Crystal & Symmetry & Functional & non-SOC r2SCAN band gap [eV] \\
\hline
GeSe & Pnma, no. 62 & ML-DFT (r2SCAN) & 1.03 \\